Every entry in this file is a machine-learned estimate of what the listed functional would return, not a calculated or measured result. Some random noise has been added.

In surrogate r2SCAN, the interfacial dopant segregation energy associated with the ScSi/SiGe(001) interface with Sb at a site normally held by Si (remark: an idealized interface) is about -0.7 eV.
[surrogate HSE06] The interstitial trapping energy for the complex formed when the Mn interstitial joins a single N3V defect in Ge (remark: all defects neutral) is 2.3 eV.
In the surrogate r2SCAN+rVV10 description of the Al3Sc(111)/Zr-ended ZrB2(0001) (aluminium diboride structure) junction incorporating an amount of C equivalent to 0.19 ML (remark: this method has passed no lab check, and failed one on pairs that react), the work of separation after relaxation is 4.0 J/m².
Using surrogate r2SCAN, we find that the best-site segregation energy (interface minus semiconductor interior) for the In-on-Ge substitution located at the Ge(001)/Lu5Si3 boundary (remark: an idealized interface) is -0.7 eV.
Surrogate r2SCAN | substitutional N at the Si(110) face beneath a layer of ErBi (remark: an idealized interface) | interfacial segregation energy | -2.95 eV
In this work, the complex binding energy (sum of the two neutral formation energies minus that of the neutral pair) for the B-on-Al substitution as a nearest neighbour of an extra Pt atom between lattice sites in wurtzite AlN at the surrogate HSE06 level is 3.4 eV.
According to surrogate HSE06, the binding energy (cost of moving the two defects far apart, all species neutral) for Cu on the Si sublattice with an interstitial Ni atom as its nearest neighbour in Si equals about 1.38 eV.
The surrogate r2SCAN relaxed interfacial work of separation for a layer of Y(0001) on a substrate of β-YF3-type YF3(010) with an amount of H equivalent to 0.90 ML sandwiched between them (remark: not checked against measurements) is about 1.0 J/m².
Based on surrogate HSE06, the defect-defect binding energy for the V_Ge defect next to the O_Si substitutional defect in SiGe, ordered as zinc blende (the real alloy is random) (remark: all defects neutral) is estimated at 1.72 eV.
The surrogate HSE06 prediction for the neutral binding energy (referenced to the two isolated neutral defects, positive if pairing is favoured) of an extra W atom between lattice sites in the first coordination shell of the Si-on-O substitution in GeO2 (P42/mnm) is 2.93 eV.
The relaxed adhesion energy (work per area to split the interface, minimized over which surface keeps the impurity) for the Au(111)/SrF2(111) (fluorite structure) interface after the addition of 10.9 atoms of B per square nanometre (remark: this method failed a lab check: a work of adhesion's change between two substrates), according to surrogate r2SCAN+rVV10, is 0.47 J/m2.
Density functional theory with surrogate HSE06 puts the pair binding energy (energy of the isolated neutral defects minus that of the neutral pair) for bulk hexagonal BN with Ca occupying one B site sitting right next to the N monovacancy at about 5.8 eV.
With exchange and correlation described by surrogate r2SCAN, the work of separation (relaxed separated slabs minus the joined interface, per unit area, with the impurity on its preferred side) for the Pd(111)/wurtzite-type ZnO(11-20) interface after the addition of C impurities at 1.3e15 cm⁻² (remark: not checked against measurements) is 0.3 J/m2.
For the interstitial binding energy (relative to the existing neutral cluster and a distant neutral interstitial, positive if bound) for the Fe_i defect added to a dopant-vacancy complex of composition Be3V in Ge, the surrogate HSE06 value is 1.7 eV.
In the surrogate HSE06 description of Nb at a site normally held by Ge immediately neighbouring Nb at a site normally held by Ge in SiGe, the pair dissociation energy (energy needed to split the neutral pair into isolated neutral defects) is 0.95 eV.
The surrogate r2SCAN+rVV10 result for the relaxed work of separation (cost per unit area of detaching the film, with the impurity on the more favourable face) of Nb(110) on Ru-ended RuSi(111) (caesium chloride structure) with F at 0.80 monolayer coverage between them (remark: this method has passed no lab check, and failed one on pairs that react) is 0.6 J/m2.
